compound; symmetry; method; result
LaPd2Fe; No. 99; ML-r2SCAN; plasma frequency 3.4 eV
SOF2; No. 14; ML-r2SCAN+rVV10; mean electron effective mass 4 electron masses